# Surrogate-model predictions for real and hypothetical materials (not simulated directly)

Ba₃Ce₆O₉N₄ (space group No. 143), at T = 300 K
functional: ML-r²SCAN
lattice thermal conductivity without isotope scattering: 2.27 W m-1 K-1

K₂LaNpTe₄ (space group No. 10), neutral Te vacancy defect (VTe), Te-rich
functional: ML-r²SCAN
energy of formation: 4.27 eV

Ca₂SCl₂ (space group No. 160)
functional: ML-r²SCAN+rVV10
formation energy per atom: -2.64 eV atom⁻¹

Ho2O3 (space group C2/m), (20-1) surface, from the bulk band edges
functional: ML-r²SCAN
remark: 4f levels left out
E_vac − E_VBM: 6.66 eV

LaAg₂In₃ (space group No. 191)
functional: ML-r²SCAN
estimated electronic band gap: 0.00 eV

YInTe₃ (space group No. 36), Te self-interstitial (Teᵢ), under the most favorable growth conditions for the defect
functional: ML-r²SCAN+rVV10 with HSE06 band edges
remark: further charges may be stable
defect formation energy E^f for a mid-gap Fermi level: 1.29 eV

Ba₂MgPd₄Sn₃ (space group No. 193)
functional: ML-r²SCAN
estimated electronic band gap: 0.00 eV

La₂ZnSi₃Ru₂Pt₂ (space group No. 12)
functional: ML-r²SCAN
formation energy per atom: -0.96 eV atom⁻¹

Zr₂Si₃C₅ (space group No. 194)
functional: ML-r²SCAN
formation energy per atom: -0.34 eV atom⁻¹

Ba₂Ca(HVO₄)₂(H₂VO₄)₂ (space group No. 14)
functional: ML-r²SCAN
formation energy per atom: -2.34 eV atom⁻¹

Zn₀.₁₈₇₅Cd₀.₁₂₅Mg₀.₆₈₇₅S/Zn₀.₁₈₇₅Mg₀.₈₁₂₅S₀.₃₁₂₅Se₀.₄₃₇₅Te₀.₂₅ heterojunction, pseudomorphic on InP(001)
functional: ML-HSE06 with spin–orbit coupling
remark: this method failed a lab check
conduction band offset (Zn₀.₁₈₇₅Mg₀.₈₁₂₅S₀.₃₁₂₅Se₀.₄₃₇₅Te₀.₂₅ relative to Zn₀.₁₈₇₅Cd₀.₁₂₅Mg₀.₆₈₇₅S): 0.12 eV

MgCo₃SnTe₃Se₆ (space group No. 8)
functional: ML-r²SCAN
remark: without LO-TO splitting
maximum zone-center phonon frequency (no LO-TO splitting): 270 cm^-1

ThPd2Al (space group P63/mmc), (10-12) surface
functional: ML-r²SCAN
WF: 3.63 eV

Ba₄SiSBr₂ (space group No. 115)
functional: ML-r²SCAN+rVV10
Drude plasma frequency: 0.58 eV

Cd₃BeSe₄ (space group No. 215), at T = 300 K
functional: ML-r²SCAN
lattice thermal conductivity without isotope scattering: 5.4 W m-1 K-1

Y₂WN₂ (101) surface (space group No. 139)
functional: ML-PBEsol
surface energy σ: 1.94 J/m^2

LiAg2GaAl2O6 (space group R-3m), (01-18) surface
functional: ML-r²SCAN
surface energy σ: 1.13 J/m^2

RaSr₄O₅ (space group No. 12)
functional: ML-r²SCANh
static ε_r: 21.3

Im-3m Fe(110) on Fm-3m SrO(100), fit 2
functional: ML-r²SCAN+rVV10 with HSE06 band edges
remark: this method failed a lab check
electron Schottky barrier: 1.75 eV

Zr₂Ir₂GeTe (space group No. 115)
functional: ML-DD-r²SCANH with spin-orbit coupling
estimated electronic band gap: 1.25 eV

Ta₂O₅-ZrO₂ glass (molar ratio 68.1:31.9)
functional: ML-r²SCAN
remark: a learned potential made the glass
ε_s: 19.7

ScPd contact to CdS(0001)
functional: ML-r²SCAN
specific interfacial energy: -1.11 J/m^2

AgTeSe2 (space group Pmn21)
functional: ML-r²SCAN
formation energy per atom: -0.03 eV atom⁻¹

trirutile zinc tantalate, single Zn ↔ Ta site swap, charge: 0
functional: ML-r²SCAN
formation energy of a close antisite pair: 0.83 eV